Surrogate-model predictions

ML-estimated r²SCAN+rVV10 run on PtCoO2(01−12)–Cu(001) interface (remark: this method has passed no lab check, and failed one on pairs that react) finished: ideal work of separation = 2.4 J/m^2
ML-estimated r²SCAN+rVV10 run on cubic LaRu2(100)/tetragonal TiGa3(001) junction finished: ideal work of separation = 3.74 J/m^2
ML-estimated r²SCAN+rVV10 run on pyrochlore Gd2Ti2O7(110)/antiperovskite Sr3BiN(110) junction finished: ideal work of separation = 1.28 J/m^2
ML-estimated r²SCAN+rVV10 run on orthorhombic YGe(010)/bcc Mo(111) junction finished: ideal work of separation = 3.08 J/m^2
ML-estimated r²SCAN+rVV10 run on cubic Ni3Ge(111)/cubic Rb2Se(111) junction (remark: this method failed a lab check: work of separation) finished: ideal work of separation = 0.45 J/m^2
ML-estimated r²SCAN+rVV10 run on Cmcm LaRh(001) on P-3m1 ZrTe2(0001) finished: ideal work of separation = 1.31 J/m^2
ML-estimated r²SCAN+rVV10 run on hexagonal NbN(10-11)/hexagonal VB2(10-11) junction finished: ideal work of separation = 5.48 J/m^2
ML-estimated r²SCAN+rVV10 run on Cmcm NiB(010) on Pm-3m TiRe(100) finished: ideal work of separation = 4.38 J/m^2